Estimates for ideal, clean interfaces

MoSe$_2$(0001) on top of SrY$_2$O$_4$(100) by surrogate r2SCAN+rVV10 => work of interfacial separation 0.4 J/m^2